Approximate values from a learned model:

When a La atom occupying a Ca lattice site in trigonal Ca$_{3}$MgGeSe$_{3}$O$_{2}$ (space group P$\bar{3}$m1) is calculated with ML-r2SCAN with HSE06 band edges (remark: further charges may be stable), the charge-state transition level (0/+1) referenced to the VBM is 2.16 eV.

We ran ML-HSE on monoclinic BaBeZnHgCl$_{8}$ (space group P2$_{1}$) and found that its estimated energy gap is 4.37 eV.

We ran ML-RPBE on a (101)-oriented surface of orthorhombic chromium diarsenide (space group Pnnm) and found that its E$_{ad}$ of H using RPBE is 0.17 eV.

When Co(0001) on Ca-ended CaZrO3(010) (orthorhombic perovskite structure) is calculated with ML-r2SCAN+rVV10 with HSE06 band edges, the electron injection barrier is 1.93 eV.